Crystal & Symmetry & Theory & Result \\
\hline
rubidium dysprosium sulfide (RbDyS$_{2}$) & R$\bar{3}$m & ML-hybrid DFT (HSE06) & electronic polarisability 14 Å³ per formula unit \\
HgAu$_{2}$TlBi$_{4}$ intermetallic & I222 & ML-r²SCAN+rVV10 & interband ε2 (0.75 eV) 56 \\